Machine-learning estimates for known or invented materials (not calculations).

Q: What does ML-r2SCAN meta-GGA give for Gd2TeS2 (space group Pnma)?
A: The formation energy per atom is -2.11 eV per atom.

Task: estimate the ML-r2SCAN meta-GGA result for monoclinic Y6Hf12Ga4N9 (space group C2/m, #12).
Answer: formation energy per atom -1.36 eV per atom

Task: estimate the ML-DFT (PBEsol) result for hexagonal LaHf2Ti4N5 (space group P-62m, #189).
Answer: formation energy per atom -1.58 eV per atom

Task: estimate the ML-r2SCAN meta-GGA result for hexagonal Ca2SnZnGeSb (space group P-6m2, #187).
Answer: formation energy per atom -0.59 eV per atom